Estimated by a model fitted to DFT

SiC, Hf_i^+2, 4H; ML-estimated r2SCAN; migration barrier: 2.42 eV
BAs, interstitial H atom carrying total charge -1, zinc-blende; ML-estimated r2SCAN; energy barrier for diffusion (excluding formation): 1.14 eV
ZnSe (space group F-43m), +3 state of F_Se bound to a nearest-neighbour Se vacancy, zinc-blende; estimated HSE06; diffusion barrier: 1.49 eV
MgO (space group Fm-3m), mobile interstitial Ni [+1], rock-salt; ML-HSE06; activation energy for migration: 0.28 eV
garnet Y3Al5O12, interstitial Co atom, q = +1; surrogate r2SCAN; rate-limiting migration barrier: 0.65 eV
ZrO2 (space group P21/c), Zn in interstitial configuration in charge state +2, monoclinic; ML-estimated r2SCAN; energy barrier for diffusion (excluding formation): 2.26 eV
GaN, S_int with charge -2, wurtzite; estimated r2SCAN; hopping barrier for long-range diffusion: 1.25 eV
Y2O3 (space group Ia-3), Se_i in the +2 charge state, bixbyite; surrogate HSE06; activation energy for migration: 1.52 eV